Machine-learning estimates, not calculations

ML-estimated r2SCAN+rVV10 run on cubic calcium oxide (100) on tetragonal tribarium silicate (110) finished: separation work = 0.9 J/m2
ML-estimated r2SCAN+rVV10 run on face-centered cubic silver(110) on cubic iron(II,III) oxide (111) finished: separation work = 1.9 J/m2
ML-estimated r2SCAN+rVV10 run on P4/mbm Hf3Ge2(100) on Im-3m Mo(100) finished: separation work = 4.6 J/m2
ML-estimated r2SCAN+rVV10 run on P63/mmc Ti3SiC2(0001) on R-3m MoB2(10-11) finished: separation work = 5.4 J/m2
ML-estimated r2SCAN+rVV10 run on tetragonal PdHg(101) on monoclinic zinc tungstate (010) (remark: this method failed a lab check: work of separation) finished: separation work = 0.6 J/m2
ML-estimated r2SCAN+rVV10 run on Pnma Sr3GeO(001) on F-43m InAs(110) finished: separation work = 1.3 J/m2
ML-estimated r2SCAN+rVV10 run on hexagonal Yb₃Si₅(10-11) on orthorhombic scandium monosilicide (010) finished: separation work = 1.6 J/m2
ML-estimated r2SCAN+rVV10 run on cubic argon(100) on cubic ceria(110) finished: separation work = 0.2 J/m2
ML-estimated r2SCAN+rVV10 run on cubic copper(I) chloride (110) on tetragonal rubidium azide (101) finished: separation work = 0.4 J/m2
ML-estimated r2SCAN+rVV10 run on Pcca BiGaO3(001) on I4/mmm Na2HgO2(001) finished: separation work = 0.4 J/m2
ML-estimated r2SCAN+rVV10 run on Pnma Co2Si(001) on Immm Li2PdO2(001) (remark: this method failed a lab check: work of separation) finished: separation work = 1.5 J/m2
ML-estimated r2SCAN+rVV10 run on CsCl-type TmTl(110) on tetragonal Y₂BiO₂(103) finished: separation work = 1.5 J/m2
ML-estimated r2SCAN+rVV10 run on MAX-phase Ti₂GaN(10-10) on tetragonal bismuth oxyselenide (101) (remark: this method failed a lab check: work of separation) finished: separation work = 1.1 J/m2
ML-estimated r2SCAN+rVV10 run on A15 Nb₃Au(100) on cubic LaRu₂(110) finished: separation work = 4.3 J/m2
ML-estimated r2SCAN+rVV10 run on Pm-3m YB6(111) on Fd-3m Si(111) (remark: this method failed a lab check: work of separation) finished: separation work = 2.1 J/m2
ML-estimated r2SCAN+rVV10 run on I41/amd YSi2(001) on P4/mmm Ba2Nb5O9(001) finished: separation work = 1.2 J/m2
ML-estimated r2SCAN+rVV10 run on iridium(111)–YLF(112) interface (remark: this method failed a lab check: a work of adhesion's change between two substrates) finished: ideal work of separation (W_sep) = 0.5 J/m2
ML-estimated r2SCAN+rVV10 run on Pt3Sn(111) on KBr(110) (rock salt structure) (remark: this method failed a lab check: a work of adhesion's change between two substrates) finished: ideal work of separation (W_sep) = 0.6 J/m2
ML-estimated r2SCAN+rVV10 run on tungsten(110)–hafnium monosilicide (210) interface (remark: this method has passed no lab check, and failed one on pairs that react) finished: ideal work of separation (W_sep) = 4.3 J/m2
ML-estimated r2SCAN+rVV10 run on cubic LaCd(110) on bcc lithium(100) finished: separation work = 1.2 J/m2
ML-estimated r2SCAN+rVV10 run on oP₁₀-CrB₄(100) on tetragonal Si₃Ge(210) [diamond structure (310)] (remark: this method failed a lab check: work of separation) finished: separation work = 3.7 J/m2
ML-estimated r2SCAN+rVV10 run on Os(0001) on WO3(010) (monoclinic tungsten trioxide structure) (remark: this method failed a lab check: a work of adhesion's change between two substrates) finished: ideal work of separation (W_sep) = 0.9 J/m2
ML-estimated r2SCAN+rVV10 run on perovskite neodymium scandate (001) on tetragonal copper indium diselenide (110) finished: separation work = 1.2 J/m2
ML-estimated r2SCAN+rVV10 run on Au(001) on NbB(010) (CrB structure) (remark: this method has passed no lab check, and failed one on pairs that react) finished: ideal work of separation (W_sep) = 3.8 J/m2
ML-estimated r2SCAN+rVV10 run on tetragonal dimolybdenum boride (101) on hexagonal tungsten carbide (11-20) finished: separation work = 5.1 J/m2
ML-estimated r2SCAN+rVV10 run on α-Al(111) on hexagonal cadmium selenide (10-10) (remark: this method failed a lab check: work of separation) finished: separation work = 0.7 J/m2
ML-estimated r2SCAN+rVV10 run on cubic MgAu(100) on cubic cobalt monosilicide (111) finished: separation work = 3 J/m2
ML-estimated r2SCAN+rVV10 run on cubic SrTl(110) on tetragonal magnesium silicon arsenide (001) (remark: this method failed a lab check: work of separation) finished: separation work = 1.3 J/m2
ML-estimated r2SCAN+rVV10 run on hexagonal LaGa₂(0001) on hexagonal Ta₄AlC₃(0001) finished: separation work = 3.7 J/m2
ML-estimated r2SCAN+rVV10 run on orthorhombic platinum silicide (011) on tetragonal lanthanum oxyfluoride (101) (remark: this method failed a lab check: work of separation) finished: separation work = 1.2 J/m2
ML-estimated r2SCAN+rVV10 run on hexagonal vanadium phosphide (10-10) on cubic zinc diselenide (100) (remark: this method failed a lab check: work of separation) finished: separation work = 1.4 J/m2